1. Cs<sub>3</sub>MgPdRuF<sub>12</sub> (P-1): ML-r2SCAN hole mass 33 m_e
2. Ba<sub>0.5</sub>Sr<sub>0.5</sub>HfO<sub>3</sub>/PbHfO<sub>3</sub>, (001) orientation, at the in-plane lattice constant of Ba<sub>0.5</sub>Sr<sub>0.5</sub>HfO<sub>3</sub>: an ML model of a dielectric-dependent hybrid + spin-orbit coupling (remark: this method failed a lab check) hole barrier from the first layer into the second -1.15 eV
3. Zr<sub>5</sub>Ge<sub>3</sub> in contact with ZnO(000-1): ML-r2SCAN interface energy -2.82 J/m²
4. MoRu3 (P63/mmc): ML-PBEsol shear modulus 178 GPa
5. In<sub>2</sub>Te<sub>2</sub>S (Cc): ML-r²SCAN+rVV10 shear modulus 13.4 GPa
6. orthorhombic YSi(010)/TiO<sub>2</sub>(110) (P4<sub>2</sub>/mnm) contact: ML-r²SCAN+rVV10 with HSE06 band edges (remark: this method failed a lab check) electron barrier 0.44 eV
7. (10-11)-oriented HfNbFeAl<sub>3</sub> surface (P-3m1): ML-r2SCAN work function 4.10 eV
8. Na<sub>2</sub>Cu<sub>2</sub>ScTe<sub>4</sub> (R3): ML-HSE06 estimated band gap 0.00 eV
9. In3GaSb4 (P-43m), In migration by the interstitial mechanism, charge: 3, path: the easiest: ML-r²SCAN+rVV10 on a learned potential's paths migration barrier 0.72 eV
10. BaInCl (R-3m): ML-r²SCAN+rVV10 shear modulus 14.5 GPa
11. In<sub>0.625</sub>Ga<sub>0.375</sub>As<sub>0.375</sub>P<sub>0.625</sub>/MgS<sub>0.875</sub>Te<sub>0.125</sub>, (001) orientation, at the in-plane lattice constant of GaAs: ML-HSE06 + spin-orbit coupling (remark: this method failed a lab check) electron barrier from the first layer into the second 0.73 eV
12. Cr<sub>3</sub>Sb/a-HfO<sub>2</sub> stack, with 4.5 O/nm² at the interface: ML-r2SCAN (remark: a learned potential made the glass; this method failed a lab check) effective work function 4.45 eV